Calculated results with some random noise added

monoclinic HfO2 (P21/c, no. 14), substitutional Al impurity at the Hf site next to a substitutional Al impurity at the Hf site / approximate hybrid DFT (HSE06) (remark: the host may rearrange around Al_Hf–Al_Hf(+2); a lower state of Al_Hf–Al_Hf(+2) may be missing; the host may rearrange around Al_Hf(+1)) / complex binding energy for Al_Hf^{+1} + Al_Hf^{+1} → (Al_Hf-Al_Hf)^{+2} (energy cost of separating the pair) 2.56 eV
2H-MoS2 (P63/mmc, no. 194), H interstitial next to a substitutional F impurity at the S site / approximate hybrid DFT (HSE06) / complex binding energy for F_S^{0} + H_i^{-1} → (F_S-H_i)^{-1} (energy cost of separating the pair) 1.43 eV
Si, H interstitial next to a substitutional Pt atom / approximate hybrid DFT (HSE06) / complex binding energy for Pt_Si^{0} + H_i^{+1} → (Pt_Si-H_i)^{+1} (energy cost of separating the pair) 1.01 eV
h-BN (P63/mmc), Mg on B's site next to N on B's site / approximate hybrid DFT (HSE06) / complex binding energy for Mg_B^{-1} + N_B^{0} → (Mg_B-N_B)^{-1} (energy cost of separating the pair) 0.15 eV
cubic Y2O3, Y monovacancy next to a substitutional Al impurity at the Y site / approximate hybrid DFT (HSE06) / complex binding energy for Al_Y^{0} + V_Y^{-3} → (Al_Y-V_Y)^{-3} (energy cost of separating the pair) 0.4 eV
anatase TiO2 (I41/amd), Mg on Ti's site next to Y on Ti's site / approximate hybrid DFT (HSE06) / complex binding energy for Fermi level in the middle of the gap (energy cost of separating the pair) -0.29 eV
beta-Si3N4 (P63/m), Ti on Si's site next to a vacancy of Si / approximate hybrid DFT (HSE06) (remark: Ti_Si–v_Si(0) can rearrange into a lower defect; the host may rearrange around Ti_Si–v_Si(0); Ti_Si–v_Si can rearrange into a lower defect; v_Si can rearrange into a lower defect) / complex binding energy for Ti_Si^{0} + V_Si^{0} → (Ti_Si-V_Si)^{0} (energy cost of separating the pair) 0.43 eV
AlN, H interstitial next to a substitutional Zr impurity at the Al site / approximate hybrid DFT (HSE06) / complex binding energy for Zr_Al^{+1} + H_i^{-1} → (Zr_Al-H_i)^{0} (energy cost of separating the pair) 1.65 eV
rhombohedral LaAlO3 (R-3c), Ca on La's site next to N on O's site / approximate hybrid DFT (HSE06) / complex binding energy for Ca_La^{-1} + N_O^{+4} → (Ca_La-N_O)^{+3} (energy cost of separating the pair) 1.67 eV
ZrHfO4 (Pc, no. 7), substitutional Sc impurity at the Hf site next to a substitutional Al impurity at the Zr site, chemically ordered alloy / approximate hybrid DFT (HSE06) (remark: the host may rearrange around Al_Zr–Sc_Hf(0); Al_Zr–Sc_Hf can rearrange into a lower defect) / complex binding energy for Al_Zr^{0} + Sc_Hf^{0} → (Al_Zr-Sc_Hf)^{0} (energy cost of separating the pair) 0.87 eV
GaN, substitutional C impurity at the N site next to a substitutional B impurity at the Ga site / approximate hybrid DFT (HSE06) (remark: B_Ga–C_N(+3) has rearranged away from the named sites; the host may rearrange around C_N(+3)) / complex binding energy for B_Ga^{0} + C_N^{+3} → (B_Ga-C_N)^{+3} (energy cost of separating the pair) 2.76 eV
Ge, H interstitial next to a substitutional In atom / approximate hybrid DFT (HSE06) / complex binding energy for Fermi level at the conduction band minimum (energy cost of separating the pair) 0.02 eV
4H-SiC (P63mc, no. 186), substitutional Ti impurity at the Si site next to a substitutional Mg impurity at the Si site / approximate hybrid DFT (HSE06) / complex binding energy for neutral defects (energy cost of separating the pair) -0.03 eV
α-Al2O3, Al monovacancy next to a substitutional N impurity at the O site / approximate hybrid DFT (HSE06) (remark: N_O–v_Al(-4) may not be converged; N_O–v_Al can rearrange into a lower defect; v_Al can rearrange into a lower defect) / complex binding energy for Fermi level at the conduction band minimum (energy cost of separating the pair) -1.04 eV
α-quartz SiO2, substitutional Zr impurity at the Si site next to a substitutional F impurity at the O site / approximate hybrid DFT (HSE06) / complex binding energy for F_O^{+1} + Zr_Si^{0} → (F_O-Zr_Si)^{+1} (energy cost of separating the pair) 0.93 eV
sinoite (Si2N2O), Si monovacancy next to O on the N site / approximate hybrid DFT (HSE06) (remark: O_N–v_Si can rearrange into a lower defect; the host may rearrange around v_Si(-2); v_Si can rearrange into a lower defect) / complex binding energy for Fermi level in the middle of the gap (energy cost of separating the pair) 4.27 eV